Estimates from a network trained on simulations for materials that may not exist (not first-principles results):

With ML-r2SCAN+rVV10, we obtain for rhombohedral radium strontium selenide RaSrSe2 in #166 a heat of formation of -2.32 eV per atom.